CaScPt2Al (space group I-4m2) by ML-r2SCAN -> absorption cross section per unit volume of a small sphere in water from 400 to 700 nm 21 μm²/μm³
Pm<sub>2</sub>Zn<sub>2</sub>Cu<sub>7</sub>Pd (space group P-4m2, tetragonal) by ML-r2SCAN -> absorption cross section per unit volume of a small sphere in water from 400 to 700 nm 23 μm²/μm³